compound	theory	remark	DC dielectric constant
melt-quenched amorphous 45.7In<sub>2</sub>O<sub>3</sub>·42.5ZnO·11.8Ga<sub>2</sub>O<sub>3</sub>	ML-DFT (r2SCAN)	a learned potential made the glass	14.8
melt-quenched amorphous Zr<sub>0.36</sub>Ga<sub>0.26</sub>Hf<sub>0.2</sub>Si<sub>0.18</sub>O<sub>0.994</sub>N<sub>0.584</sub>	ML-DFT (r2SCAN)	a learned potential made the glass	18.7
melt-quenched amorphous 74.1Ga<sub>2</sub>O<sub>3</sub>·21.4GeO<sub>2</sub>·4.5Al<sub>2</sub>O<sub>3</sub>	ML-DFT (r2SCAN)	a learned potential made the glass	10.8
melt-quenched amorphous Nb<sub>48</sub>C<sub>52</sub> (2.342 g/cm3)	ML-DFT (r2SCAN)	a learned potential made the glass	16.3
melt-quenched amorphous Lu<sub>0.7</sub>Ta<sub>0.22</sub>Ba<sub>0.08</sub>O<sub>0.985</sub>N<sub>0.463</sub>	ML-DFT (r2SCAN)	a learned potential made the glass	18.0
melt-quenched amorphous 88.3SiO<sub>2</sub>·11.7In<sub>2</sub>O<sub>3</sub>	ML-DFT (r2SCAN)	a learned potential made the glass	5.53
melt-quenched amorphous 53.3In<sub>2</sub>O<sub>3</sub>·33.3SiO<sub>2</sub>·13.3Ga<sub>2</sub>O<sub>3</sub>	ML-DFT (r2SCAN)	a learned potential made the glass	12.7
melt-quenched amorphous 52Al<sub>2</sub>O<sub>3</sub>·48B<sub>2</sub>O<sub>3</sub>	ML-DFT (r2SCAN)	a learned potential made the glass	5.99
amorphous B65Si19K16 oxide	ML-DFT (r2SCAN)	a learned potential made the glass	4.72
melt-quenched amorphous Sn<sub>15</sub>Ga<sub>14</sub>Se<sub>71</sub>	ML-DFT (r2SCAN)	a learned potential made the glass	13.7
amorphous Hf81Fe19 oxynitride with 50% N	ML-DFT (r2SCAN)	a learned potential made the glass	24.4
melt-quenched amorphous 68.5Al<sub>2</sub>O<sub>3</sub>·16.7B<sub>2</sub>O<sub>3</sub>·14.8SiO<sub>2</sub>	ML-DFT (r2SCAN)	a learned potential made the glass	7.23
melt-quenched amorphous 61.8SnO<sub>2</sub>·15.8In<sub>2</sub>O<sub>3</sub>·17ZnO·5.5Ga<sub>2</sub>O<sub>3</sub>	ML-DFT (r2SCAN)	a learned potential made the glass	14.9
melt-quenched amorphous As<sub>37</sub>Sb<sub>22</sub>Te<sub>41</sub>	ML-DFT (r2SCAN)	a learned potential made the glass	33.5
amorphous La57Hf22Fe14Al7 oxide	ML-DFT (r2SCAN)	a learned potential made the glass	22.2
melt-quenched amorphous 79.5SiO<sub>2</sub>·12.7B<sub>2</sub>O<sub>3</sub>·7.8Al<sub>2</sub>O<sub>3</sub>	ML-DFT (r2SCAN)	a learned potential made the glass	3.96
melt-quenched amorphous 69.4GeO<sub>2</sub>·17.6Nb<sub>2</sub>O<sub>5</sub>·12.9TiO<sub>2</sub>	ML-DFT (r2SCAN)	a learned potential made the glass	10.0
melt-quenched amorphous 63.6ZnO·33.8SnO<sub>2</sub>·2.6In<sub>2</sub>O<sub>3</sub>	ML-DFT (r2SCAN)	a learned potential made the glass	14.4
melt-quenched amorphous Bi<sub>0.65</sub>B<sub>0.23</sub>Si<sub>0.12</sub>O<sub>0.594</sub>N<sub>0.644</sub>	ML-DFT (r2SCAN)	a learned potential made the glass	22.7
melt-quenched amorphous 69.3ZnO·30.7In<sub>2</sub>O<sub>3</sub>	ML-DFT (r2SCAN)	a learned potential made the glass	14.5
amorphous W58Te42 oxide	ML-DFT (r2SCAN)	a learned potential made the glass	19.0
melt-quenched amorphous 70SiO<sub>2</sub>·16ZrO<sub>2</sub>·14MgO	ML-DFT (r2SCAN)	a learned potential made the glass	6.32
melt-quenched amorphous 83PbO·17B<sub>2</sub>O<sub>3</sub>	ML-DFT (r2SCAN)	a learned potential made the glass	17.6
amorphous Hf50B36Al14 oxide	ML-DFT (r2SCAN)	a learned potential made the glass	11.8
melt-quenched amorphous 65HfO<sub>2</sub>·31SiO<sub>2</sub>·4ZrO<sub>2</sub>	ML-DFT (r2SCAN)	a learned potential made the glass	13.0
melt-quenched amorphous As<sub>15</sub>Sb<sub>41</sub>Te<sub>24</sub>S<sub>20</sub>	ML-DFT (r2SCAN)	a learned potential made the glass	34.7
amorphous Nb70Si30 oxide	ML-DFT (r2SCAN)	a learned potential made the glass	14.1
melt-quenched amorphous 64.9HfO<sub>2</sub>·22.3P<sub>2</sub>O<sub>5</sub>·12.8Al<sub>2</sub>O<sub>3</sub>	ML-DFT (r2SCAN)	a learned potential made the glass	9.8
melt-quenched amorphous Al<sub>0.77</sub>La<sub>0.23</sub>O<sub>0.644</sub>N<sub>0.571</sub>	ML-DFT (r2SCAN)	a learned potential made the glass	14.3
melt-quenched amorphous 54.1TiO<sub>2</sub>·37.8WO<sub>3</sub>·8.1Al<sub>2</sub>O<sub>3</sub>	ML-DFT (r2SCAN)	a learned potential made the glass	15.5
amorphous Bi60B40 oxynitride with 40% N	ML-DFT (r2SCAN)	a learned potential made the glass	21.1
melt-quenched amorphous 53TiO<sub>2</sub>·47PbO	ML-DFT (r2SCAN)	a learned potential made the glass	26.5